Estimated by a model fitted to DFT

According to ML-r2SCAN+rVV10, the Nb(110)/LaRh2(110) interface has a work of separation W_sep of 4 J m-2.

At the ML-r2SCAN+rVV10 level, I-42d CuPN2(101) on P-3m1 CaMg2Sb2(10-11) shows a work of separation W_sep of 1.8 J m-2.